Estimated by a model fitted to DFT

| Crystal | Functional | Work of separation [J/m²] |
|---|---|---|
| film of B2 HoMg(100) on hexagonal Ru(0001) | ML-estimated r2SCAN+rVV10 | 3.62 |